## diamond(111) covered by Mo₃Ga
ML-r2SCAN with HSE06 band edges results
remark: this method failed a lab check
ΦBn: 4.14 eV

## NbRuAs in R3̄m, No. 166
ML-r2SCAN+rVV10 results
ωp: 2.09 eV

## amorphous Co61B30Mo9
ML-r2SCAN results
remark: a learned potential made the glass
formation energy: 0.00 eV atom⁻¹

## amorphous Ge34As19Se47
ML-r2SCAN results
remark: a learned potential made the glass
static dielectric constant: 13.6

## ZrCoPt2 in P4/mmm
ML-r2SCAN results
ωp: 3.19 eV

## BaGeWO₆ in P3̄1c, No. 163, T = 300 K
ML-r2SCAN results
isotopically pure κph: 3.3 W/m-K

## Au(111)/monolayer SnS₂
ML-r2SCAN+rVV10 with HSE06 band edges results
remark: this method failed a lab check
ΦBn: 0.17 eV

## amorphous Si-Al-O-N (cation ratio Si:Al = 81:19, N/(N+O) = 0.52)
ML-r2SCAN+rVV10 results
remark: a learned potential made the glass
mass density (ρ): 2.84 g/cc

## amorphous As–Sb–Te–Se (23 at.% As, 16 at.% Sb, 46 at.% Te and 15 at.% Se)
an ML model of a learned potential results
mass density (ρ): 5.45 g/cc

## Na₃Li₂AtO₆ in Cmcm, No. 63
ML-HSE06 results
electronic dielectric constant: 3.11

## amorphous Al53Zr25Cu22 oxynitride with 50% N
ML-r2SCAN+rVV10 results
remark: a learned potential made the glass
Young's modulus E: 150 GPa

## Ga₂AsP(110) covered by TiCu₂Al
ML-r2SCAN results
interfacial energy σ: 0.92 J m⁻²

## La₃Cu₃Al in Cmcm, No. 63
ML-r2SCAN results
ωp: 2.59 eV

## amorphous Si₀.₅₉Ti₀.₂₉La₀.₁₂Ox
ML-r2SCAN results
remark: a learned potential made the glass
formation energy: -3.06 eV atom⁻¹

## Nb₂Al₃As₂Rh₂ in P4₂/mmc, No. 131
ML-r2SCAN results
ΔEf: -0.65 eV atom⁻¹

## La8NiSnTe7 in Cmcm
ML-HSE06 results
predicted E_gap: 0.00 eV

## CsCdAu₂S₂ in C2/m, No. 12
ML-r2SCAN results
ε_elec from r2SCAN: 5.20

## bcc Li(110)/orthorhombic BaZnF₄(010) interface
ML-r2SCAN+rVV10 results
remark: this method failed a lab check
ideal work of separation: 0.65 J m⁻²

## Rb₄Al₃Cu₃Hg₆Se₂S₁₂ in C2, No. 5, T = 300 K
ML-r2SCAN+rVV10 results
isotopically pure κph: 0.39 W/m-K

## amorphous Si₀.₅₁Al₀.₃₃Hf₀.₁₆Ox
ML-r2SCAN+rVV10 results
remark: a learned potential made the glass
Young's modulus E: 90 GPa

## Sn₂ZnSe₃ in Cc, No. 9
ML-r2SCAN+rVV10 results
Tr(κL)/3 of the isotopically pure material at room temperature (BTE, r2SCAN functional): 1.05 W/m-K

## Zr₄V₃Mn₅ in Amm2, No. 38
ML-r2SCAN results
ωp: 1.95 eV

## Ta₄SiC₂As in P6̄m2, No. 187
ML-r2SCAN results
average linear thermal expansion coefficient at room temperature: 6.4 ×10⁻⁶ K⁻¹

## AgZr₂TeO₈ in C2/m, No. 12, vacancy-mediated Ag self-diffusion, ion charge: 2, path: the easiest
ML-r2SCAN on a learned potential's paths results
E_mig: 1.93 eV